Estimates, from a fitted model

# ML-estimated C11 [gigapascals]
PrBr₂, 47
Tb₂Te₂O₇, 140
NdRu10Hf2, 300
TlZr, 150
BaLi0.6Cd12.4, 80
Mn₂.₄₃Fe₀.₄₇Ca₀.₁₂Al₁.₉₈Ge₂.₁₆C₀.₈₄O₁₂, 240
PrNiAs, 170
Zr3GaCl15, 25
V₃S₄Se₂, 110
L12 PdPt₃, 320
MoBi₂, 120
CePTeO, 130
aluminum monoxide, 210
Ir₃N, 587
GdVPd₃, 190
Ba₃Al₂(GeO₄)₃, 150